Machine-learning estimates, not calculations

{"formula": "vanadium carbide (001)/CuPd(110) interface", "xc": "estimated r2SCAN+rVV10", "remark": "this method has passed no lab check, and failed one on pairs that react", "ideal work of separation (W_sep) [J/m^2]": 2.68}
{"formula": "tetragonal diplatinum silicide (112) with a monoclinic Pt3Si(10-1) overlayer", "xc": "estimated r2SCAN+rVV10", "separation work [J/m^2]": 3.06}